ML-r2SCAN gives Ta6Mo5Pd [I4/mmm] a plasma frequency of 4.32 eV.
ML-r2SCAN predicts that LaMgAu2Ga2 [P-3m1] has a plasma frequency of 4.96 eV.
ML-r2SCAN, from the Fermi surface predicts that La8Al3FeGe9B2 [C2/m] has a mean plasma frequency of 1.52 eV.
ML-r2SCAN gives Hf3La2Zn3 [Immm] a plasma frequency of 2.85 eV.
ML-r2SCAN gives NiInAg [F-43m] a plasma frequency of 7.09 eV.
ML-r2SCAN predicts that Be6Al2Ni6AgAu [R3m] has a plasma frequency of 5.35 eV.
ML-r2SCAN predicts that CaYRh2 [Fm-3m] has a plasma frequency of 5.81 eV.
ML-r2SCAN gives MgAu2Al2 [I4/mmm] a plasma frequency of 7.09 eV.
ML-r2SCAN predicts that LaPd6Ge4 [P-6m2] has a plasma frequency of 3.48 eV.
ML-r2SCAN predicts that Y3Sc2Ru2 [C2/m] has a plasma frequency of 2.34 eV.
ML-r2SCAN predicts that Rh3GaAl2 [P4/mmm] has a plasma frequency of 4.73 eV.
ML-r2SCAN gives HfYPd2Ge2 [P-3m1] a plasma frequency of 4.00 eV.